Output of a DFT surrogate for known or invented materials:

Crystal	Symmetry	Functional	Spin-orbit-corrected cohesive energy E_coh [eV per atom]
SrCa2SbAs	P4mm	ML-r2SCAN+rVV10	3.64
Y₂Te₂O₉	No. 2	ML-r2SCAN meta-GGA	5.13
Sc₂Hf₂S₃	No. 12	ML-r2SCAN meta-GGA	5.75
Ba₄Pt₂Al₃	No. 12	ML-r2SCAN meta-GGA	3.81